Calculated results with some random noise added

At the approximate DFT-HSE06 level, an O monovacancy next to an O monovacancy in o-HfO2 (#29) shows a trap depth E_c − E_t (-2/-4) of 0.01 eV.

At the approximate DFT-HSE06 level, a Ca substitutional on Al next to an Al monovacancy in wurtzite AlN (#186) (remark: Ca_Al–v_Al(+1) can rearrange into a lower defect; the host may rearrange around Ca_Al–v_Al(+1); Ca_Al–v_Al can rearrange into a lower defect; v_Al can rearrange into a lower defect) shows a pair binding energy for (Ca_Al–V_Al)^{+1} formed from Ca_Al^{0} + V_Al^{+1} (> 0 is attractive) of 1.9 eV.

According to approximate DFT-HSE06, Cl on O's site next to interstitial O in monoclinic ZrO2 (P21/c) has a pair binding energy for (Cl_O–O_i)^{+1} formed from Cl_O^{+1} + O_i^{0} (> 0 is attractive) of 0.49 eV.

At the approximate DFT-HSE06 level, a substitutional Mg impurity next to a substitutional P impurity in cubic C (#227) shows a pair binding energy for Fermi level in the middle of the gap (> 0 is attractive) of 1.74 eV.

According to approximate DFT-HSE06, a Ga substitutional on Al next to a Ti substitutional on Al in α-Al2O3 (#167) has a trap depth E_c − E_t (-1/-3) of 0.47 eV.

According to approximate DFT-HSE06, Mg on Ti's site next to a vacancy of O in anatase TiO2 (I41/amd) has a pair binding energy for (Mg_Ti–V_O)^{0} formed from Mg_Ti^{-2} + V_O^{+2} (> 0 is attractive) of 0.66 eV.

According to approximate DFT-r2SCAN, Fe migration by the interstitial mechanism in SiC (F-43m) (3C, charge +2) (remark: At the highest saddle the closed shell isn't the lowest electronic state; If the spin changes on the way, to 4 unpaired electrons, the barrier in r2SCAN could be as low as 2.76 eV; If the spin changes on the way, to 4 unpaired electrons, the barrier in HSE06 could be as low as 2.55 eV; If the spin changes on the way, to 2 unpaired electrons, the barrier in r2SCAN in the smaller cell could be as low as 2.86 eV) has an E_m (3D) of 2.67 eV.

According to approximate DFT-HSE06, a Li substitutional on Zn next to an In monovacancy in monoclinic InGaZnO4 (#10) (an ordered alloy) (remark: Li_Zn–v_In(0) can rearrange into a lower defect; the host may rearrange around Li_Zn–v_In(0); Li_Zn–v_In can rearrange into a lower defect; the host may rearrange around v_In(0)) has a pair binding energy for neutral pair from neutral constituents (> 0 is attractive) of 0.47 eV.

According to approximate DFT-HSE06, a Cd substitutional on Ga next to a Cd substitutional on Ga in zinc-blende GaP has a trap level E_t − E_v (-1/-2) of 1.16 eV.

According to approximate DFT-r2SCAN, diffusion of interstitial Ge in zircon-type HfSiO4 (#141) (net charge +4) (remark: r2SCAN's barrier changed by +0.46 eV from the smaller supercell to the larger, so it may not be converged in the cell's size) has an energy barrier for migration along [0 0 1] of 1.57 eV.

At the approximate DFT-r2SCAN level, Ag migration by the interstitial mechanism in ZrSiO4 (I41/amd) (zircon-type, charge +1) shows an energy barrier for migration along [0 0 1] of 0.01 eV.

At the approximate DFT-r2SCAN level, the Ti–vacancy pair moving on the Ir sublattice in fcc Ir (#225) shows an E_m (3D) of 2.69 eV.